Surrogate-model predictions for known or invented materials:

We ran ML-DFT-r2SCAN on a-As39Ge9S22Se30 (remark: a learned potential made the glass) and found that its static relative permittivity εr is 9.7. We ran ML-DFT-r2SCAN on platinum containing dissolved tungsten at 650 kelvin and found that its free energy of solute segregation to grain boundaries is -0.03 eV. We ran ML-DFT-r2SCAN on the (100) surface of BaBe2S3 (Cmcm) and found that its surface energy γ is 0.46 J/m^2. When Bi at infinite dilution in indium (In) (I4/mmm) is calculated with ML-DFT-r2SCAN, the enthalpy of dissolution of the solute from its elemental form is 0.36 eV. When the (101) facet of SiTe2O6 (P2_1/c) is calculated with an ML model of the study of adsorption in HSE06+D4 (starting from r2SCAN's structures), the hydrogen adsorption energy E_ads at the HSE06-D4 level is 0.39 eV. We ran ML-r2SCAN+U on PdCoF6 (P1) and found that its me* is 3.6 m0. When Ga3ScGd2O9 (Pnma) is calculated with ML-r2SCAN+U, the E_f is -3.03 eV per atom. We ran ML-r2SCAN+rVV10 on a-HfO2-SiO2-Bi2O3 (33.7 mol% SiO2 and 5.3 mol% Bi2O3, balance HfO2) (remark: a learned potential made the glass) and found that its Young's modulus is 103 GPa. We ran ML-r2SCAN+rVV10 with HSE06 band edges on the W(110)/LiTaO3(11−20) (lithium niobate type) interface and found that its Schottky barrier Φn is 1.25 eV. We ran ML-DFT-r2SCAN on Cr2LiLaO8 (I-4) (remark: without LO-TO splitting) and found that its highest optical phonon frequency at Γ is 939 1/cm. We ran ML-DFT-r2SCAN on NbTaO5 (I4mm) and found that its bulk modulus is 170 GPa. When a neutral Ni vacancy in La2NiGe (P21/m) (Ni-rich) is calculated with ML-DFT-r2SCAN, the formation enthalpy is 0.51 eV. When NbCuBa2O6 (Fm-3m) is calculated with ML-r2SCAN+U and HSE06, the high-frequency dielectric constant ε∞ is 7.32. When Cr2Sr2O7 (P-1) is calculated with ML-r2SCAN+U, the estimated bandgap is 0.54 eV. We ran ML-DFT-r2SCAN on Ti5Hf3N8 (R-3m) and found that its modulus of elasticity in shear is 183 GPa. When Ru at infinite dilution in bcc tantalum is calculated with ML-DFT-r2SCAN, the enthalpy of dissolution of the solute from its elemental form is -1.34 eV. When the AlxGa1−xAs (x = 0.75)/Si0.875Ge0.09375Sn0.03125 heterojunction grown on Ge(110) is calculated with ML-HSE06 with spin–orbit coupling (remark: this method failed a lab check), the conduction band offset ΔEc (positive if lower in Al0.75Ga0.25As) is -0.48 eV. When ThPaI6 (P-31m) is calculated with ML-r2SCAN+U+rVV10, the hole effective mass mp* is 5.0 m0. When Ni7GaScHfSb3 (P4/nmm) is calculated with ML-DFT-r2SCAN, the plasma energy ħω_p (r2SCAN) is 3.21 eV. When V2O5(001) with a ZnGa2O4(100) overlayer is calculated with ML-r2SCAN+rVV10 with HSE06 band edges, the valence band offset ΔEv (positive if lower in V2O5) is 0.33 eV. We ran ML-DFT-r2SCAN on ScAl3CO4 (P4cc) and found that its bulk modulus is 193 GPa. We ran ML-r2SCAN+U on MnNb2O7 (R-3) and found that its estimated bandgap is 2.41 eV. We ran ML-r2SCAN+U on NaV2PPbO8 (P-1) (remark: without LO-TO splitting) and found that its highest optical phonon frequency at Γ is 1069 1/cm. We ran ML-DFT-r2SCAN on the (100) facet of Bi6LaBSe6S6 (Cmc2_1) and found that its ionization energy is 5.53 eV.